Values estimated by a neural network for possibly hypothetical materials

At the ML-HSE06 level, Sb on Gd's site in GdSbO4 in C2/c (remark: further charges may be stable) shows a (+/0) thermodynamic transition level above the valence band edge of 1.43 eV.
At the ML-r²SCAN with HSE06 band edges level, a native F interstitial in SnNiF₆ in R3̄ (remark: further charges may be stable) shows a (+/0) thermodynamic transition level above the valence band edge of 1.03 eV.
According to ML-r²SCAN with HSE06 band edges, substitutional La on the Ca site in Ca₂N₂S in C2/c (remark: further charges may be stable) has a (+/0) thermodynamic transition level above the valence band edge of 1.70 eV.
According to ML-r²SCAN+rVV10 with HSE06 band edges, H at an interstitial site in WTe₂ in P6₃/mmc (remark: further charges may be stable) has a (+/0) thermodynamic transition level above the valence band edge of 0.98 eV.
According to ML-r²SCAN+rVV10 with HSE06 band edges, substitutional Sb on the Sn site in SnPO₃F in P2₁/c (remark: further charges may be stable) has a (+/0) thermodynamic transition level above the valence band edge of 2.94 eV.
At the ML-HSE06 level, substitutional Ba on the K site in Mg₅Li₅K₅Te₆O₄ in P2₁/m (remark: further charges may be stable) shows a (+/0) thermodynamic transition level above the valence band edge of 3.21 eV.
According to ML-r²SCAN with HSE06 band edges, substitutional W on the Sb site in RbSbBrF₃ in P1̄ (remark: further charges may be stable) has a (+/0) thermodynamic transition level above the valence band edge of 2.24 eV.
According to ML-r²SCAN+rVV10 with HSE06 band edges, substitutional F on the Te site in Na₄KTeAs₃S₆ in P4/nmm (remark: further charges may be stable) has a (+/0) thermodynamic transition level above the valence band edge of 0.74 eV.
At the ML-r²SCAN+rVV10 with HSE06 band edges level, a native Se interstitial in Ga₂BeSe₄ in I4̄2m (remark: further charges may be stable) shows a (+/0) thermodynamic transition level above the valence band edge of 0.58 eV.
At the ML-r²SCAN with HSE06 band edges level, Li at an interstitial site in stannite SnHgCu₂S₄ (remark: further charges may be stable) shows a (+/0) thermodynamic transition level above the valence band edge of 0.70 eV.
According to ML-r²SCAN with HSE06 band edges, Sb vacancy in Mg3Ga3SbSi2O14 in P321 (remark: further charges may be stable) has a (+/0) thermodynamic transition level above the valence band edge of 1.52 eV.
According to ML-HSE06, substitutional Nb on the Zr site in ZrSiO₄ in I4₁/amd (remark: further charges may be stable) has a (+/0) thermodynamic transition level above the valence band edge of 3.70 eV.
According to ML-r²SCAN with HSE06 band edges, substitutional Cl on the O site in InSbO₄ in P2₁/c (remark: further charges may be stable) has a (+/0) thermodynamic transition level above the valence band edge of 2.70 eV.
According to ML-HSE06, substitutional Cl on the O site in Gd₂O₃ in C2/m (remark: further charges may be stable) has a (+/0) thermodynamic transition level above the valence band edge of 4.94 eV.
At the ML-HSE06 level, a native O interstitial in CdO in P6₃mc (remark: further charges may be stable) shows a (+/0) thermodynamic transition level above the valence band edge of 0.60 eV.
At the ML-HSE06 level, substitutional Zr on the Sm site in Gd₇SmO₁₂ in C2/c (remark: further charges may be stable; 4f levels left out) shows a (+/0) thermodynamic transition level above the valence band edge of 4.80 eV.
At the ML-r²SCAN+rVV10 with HSE06 band edges level, substitutional Al on the Mg site in GaMg₂AgSe₄ in I4̄2m (remark: further charges may be stable) shows a (+/0) thermodynamic transition level above the valence band edge of 2.49 eV.
At the ML-r²SCAN with HSE06 band edges level, substitutional Pt on the Sc site in Sc₂S₃ in P1̄ (remark: further charges may be stable) shows a (+/0) thermodynamic transition level above the valence band edge of 0.85 eV.
According to ML-r²SCAN+rVV10 with HSE06 band edges, a S antisite on the Y site in InYS₃ in P2₁/m (remark: further charges may be stable) has a (+/0) thermodynamic transition level above the valence band edge of 1.14 eV.
At the ML-r²SCAN+rVV10 with HSE06 band edges level, Pd on Al's site in GaAlSb2 in P-4m2 (remark: further charges may be stable) shows a (+/0) thermodynamic transition level above the valence band edge of 0.10 eV.
According to ML-HSE06, Se vacancy in SnSe2 in R-3m (remark: further charges may be stable) has a (+/0) thermodynamic transition level above the valence band edge of 0.88 eV.
At the ML-r²SCAN with HSE06 band edges level, interstitial Li in SnSiSe4 in I-42m (remark: further charges may be stable) shows a (+/0) thermodynamic transition level above the valence band edge of 1.47 eV.
At the ML-HSE06 level, a native O interstitial in HfY₂O₅ in Pnma (remark: further charges may be stable) shows a (+/0) thermodynamic transition level above the valence band edge of 0.71 eV.
According to ML-r²SCAN with HSE06 band edges, a Ga antisite on the N site in Ga₂Ba₃N₄ in Pnna (remark: further charges may be stable) has a (+/0) thermodynamic transition level above the valence band edge of 1.23 eV.
According to ML-r²SCAN with HSE06 band edges, a Li antisite on the Se site in Li₂Se in I4/mmm (remark: further charges may be stable) has a (+/0) thermodynamic transition level above the valence band edge of 2.69 eV.
According to ML-r²SCAN with HSE06 band edges, an O vacancy defect in Si₂B₂O₇ in C2/m (remark: further charges may be stable) has a (+/0) thermodynamic transition level above the valence band edge of 3.32 eV.
At the ML-HSE06 level, a native Ti interstitial in Ti₃GeO₈ in I4̄2m (remark: further charges may be stable) shows a (+/0) thermodynamic transition level above the valence band edge of 3.96 eV.
At the ML-r²SCAN with HSE06 band edges level, substitutional Ge on the Be site in Be₂Si₂As₃P in C2 (remark: further charges may be stable) shows a (+/0) thermodynamic transition level above the valence band edge of 1.46 eV.
According to ML-HSE06, an As antisite on the B site in BAl₂As₃ in Cc (remark: further charges may be stable) has a (+/0) thermodynamic transition level above the valence band edge of 1.02 eV.
At the ML-r²SCAN with HSE06 band edges level, a native O interstitial in CaSi₃MoO₁₀ in I4/mcm (remark: further charges may be stable) shows a (+/0) thermodynamic transition level above the valence band edge of 1.41 eV.
According to ML-r²SCAN with HSE06 band edges, substitutional S on the N site in C₅H₇N₉ in Pc (remark: further charges may be stable) has a (+/0) thermodynamic transition level above the valence band edge of 2.40 eV.